The numbers that follow are not calculations or measurements: all are machine-learned estimates of what the specified method would give. Some random noise has been added.

The ML-hybrid DFT (HSE06) prediction for the binding energy (positive if they attract) (between neutral defects) of the Au$_{\mathrm{Si}}$–Zr$_{\mathrm{Ge}}$ center in zincblende Si$_{0.5}$Ge$_{0.5}$ (F-43m, long-range-ordered alloy) is 1.2 eV.
For reference, the ML-hybrid DFT (HSE06) total binding energy (energy released on assembling the neutral cluster from isolated neutral defects) for the vacancy-dopant cluster InSeV in diamond-cubic Ge (Fd-3m) is about 3.2 eV.
For reference, the ML-hybrid DFT (HSE06) binding energy (positive if they attract) (between neutral defects) for the N–F complex (Nᵢ–Fᵢ) in zinc-blende GeSi (compositionally ordered alloy) is 1.8 eV.
ML-hybrid DFT (HSE06) | one Sc atom in an interstitial position held at a dopant-vacancy complex of composition Sb3V in silicon-I | sequential binding energy (energy with which the preformed neutral cluster holds one further neutral interstitial) | 2.04 eV
The value we adopt for the ML-hybrid DFT (HSE06) pair binding energy (> 0 is attractive) for neutral pair from neutral constituents of the Pd–Zn complex (Pd_Ge–Zn_Si) in zincblende Si₀.₅Ge₀.₅ (F4̄3m, cubic, ordered mixed crystal) is about 0.85 eV.
For a system consisting of an interstitial Zn atom added to a dopant-vacancy complex of composition S4V in diamond cubic Si (Fd-3m) (remark: all defects neutral), the ML-hybrid DFT (HSE06) interstitial trapping energy is 1.07 eV.
ML-hybrid DFT (HSE06) total neutral-cluster binding energy for a vacancy whose nearest neighbours include one As and three Te in diamond cubic elemental silicon (No. 227): 10.24 eV.
The short answer is that the ML-hybrid DFT (HSE06) binding energy of the complex for neutral pair from neutral constituents (energy released on pairing) for As on Si's site next to interstitial C in zinc-blende SiGe (F-43m, an ordered alloy) is 0.8 eV.
For the H interstitial next to the Nb interstitial in zincblende SiGe (an ordered alloy), ML-hybrid DFT (HSE06) gives the complex binding energy (neutral pair from neutral constituents, positive = bound) as 1.5 eV.
With ML-hybrid DFT (HSE06), the binding energy (positive if they attract) (between neutral defects) for the Sb_Si–Co_Si complex in Si-I is 1.6 eV.
Next is Br on Si's site next to interstitial Au in diamond cubic Si (Fd-3m), where ML-hybrid DFT (HSE06) puts the association energy (neutral pair from neutral constituents, positive means attraction) at 2.13 eV.
Modelling Li on Si's site next to Ru on Ge's site in zinc-blende SiGe (F-43m, an ordered alloy) with ML-hybrid DFT (HSE06), one finds that the binding energy E_b for neutral pair from neutral constituents (positive if bound) is about 1.89 eV.
With ML-hybrid DFT (HSE06), the interstitial detachment energy (cost of moving the added interstitial far from the cluster, all species neutral) for the complex formed when the Hf interstitial joins the vacancy-dopant cluster Sb2V in silicon-I is 2.5 eV.
Note on Zr at an interstitial site added to a dopant-vacancy complex of composition Al2V in silicon (Si): capture energy (drop in energy on adding one neutral interstitial to the neutral cluster) with ML-hybrid DFT (HSE06) is about 2.3 eV.
The ML-hybrid DFT (HSE06) data give the pair binding energy (positive if bound) for neutral defects for a defect pair of silicon-site lithium and silicon-site indium in zinc-blende Si$_{0.5}$Ge$_{0.5}$ (F-43m, ordered alloy) as about 0.4 eV.
Property: binding energy (positive if they attract) (between neutral defects); system: a nickel dopant on a silicon site complexed with an iron dopant on a germanium site in zinc-blende SiGe (an ordered alloy); ML-hybrid DFT (HSE06) value: about 0.4 eV.
Applied to a single Cu interstitial added to a vacancy whose nearest neighbours include three N in diamond cubic Si (#227) (remark: all defects neutral), ML-hybrid DFT (HSE06) gives the incremental interstitial binding energy as 2.2 eV.
System: the Mo-Au pair (Mo(Si)–Au(i)) in diamond cubic silicon (Fd-3m); functional: ML-hybrid DFT (HSE06); E_bind (energy released on pairing) for neutral pair from neutral constituents: 3.1 eV.
